Estimated by a model fitted to DFT

Crystal & Method & Remark & Result \\
\hline
DyH$_2$(110) with a Ti$_6$Ge$_5$(110) overlayer & ML-estimated r2SCAN+rVV10 & - & work per unit area to separate the interface into two free surfaces 1.86 J/m^2 \\
Pr(0001) with a FeCo(110) overlayer & ML-estimated r2SCAN+rVV10 & - & work per unit area to separate the interface into two free surfaces 3.31 J/m^2 \\
ZnSe(100) with a Re(0001) overlayer & ML-estimated r2SCAN+rVV10 & this method failed a lab check: work of separation & work per unit area to separate the interface into two free surfaces 2.02 J/m^2 \\
NbSe$_2$(0001) with a VIr$_3$(111) overlayer & ML-estimated r2SCAN+rVV10 & - & work per unit area to separate the interface into two free surfaces 1.81 J/m^2 \\
Sb$_2$Te$_2$Se(0001) with a HoHg(100) overlayer & ML-estimated r2SCAN+rVV10 & this method failed a lab check: work of separation & work per unit area to separate the interface into two free surfaces 2.26 J/m^2 \\
NdTe(100) with a rock-salt NbN(100) overlayer & ML-estimated r2SCAN+rVV10 & - & work per unit area to separate the interface into two free surfaces 1.32 J/m^2 \\
NbAs(101) with a Zn(0001) overlayer & ML-estimated r2SCAN+rVV10 & - & work per unit area to separate the interface into two free surfaces 1.76 J/m^2 \\
Pbam Y4C5(100) on Fm-3m Co2FeSi(110) & ML-estimated r2SCAN+rVV10 & - & work per unit area to separate the interface into two free surfaces 2.04 J/m^2 \\
Ag(100) with a Cr(100) overlayer & ML-estimated r2SCAN+rVV10 & - & work per unit area to separate the interface into two free surfaces 2.95 J/m^2 \\
CuAlTe$_2$(001) with a MnPt(110) overlayer & ML-estimated r2SCAN+rVV10 & this method failed a lab check: work of separation & work per unit area to separate the interface into two free surfaces 1.79 J/m^2 \\
YSi(001) with a PdTe(0001) overlayer & ML-estimated r2SCAN+rVV10 & - & work per unit area to separate the interface into two free surfaces 2.85 J/m^2 \\
Sr(111) on MoSi2(110) (molybdenum disilicide structure) & ML-estimated r2SCAN+rVV10 & this method has passed no lab check, and failed one on pairs that react & reversible work per unit area to separate the interface into two free surfaces 1.64 J/m^2 \\
Pd(001)/NbSi$_2$(11$\bar{2}$1) stack & ML-estimated r2SCAN+rVV10 & this method has passed no lab check, and failed one on pairs that react & reversible work per unit area to separate the interface into two free surfaces 4.35 J/m^2 \\
Ru(10$\bar{1}$0) with a PrHg(100) overlayer & ML-estimated r2SCAN+rVV10 & - & work per unit area to separate the interface into two free surfaces 4.01 J/m^2 \\
Ta$_2$C(0001) with a CoGa$_3$(100) overlayer & ML-estimated r2SCAN+rVV10 & - & work per unit area to separate the interface into two free surfaces 3.99 J/m^2 \\
CaCl$_2$(010) with a CoGe(001) overlayer & ML-estimated r2SCAN+rVV10 & this method failed a lab check: work of separation & work per unit area to separate the interface into two free surfaces 0.78 J/m^2 \\